{"compound": "triclinic Bi10CdEu2CaO20", "space_group": "P1", "system": "at 300 kelvin", "method": "ML-r2SCAN", "lattice thermal conductivity in 100 nm grains [W/(m K)]": 0.9}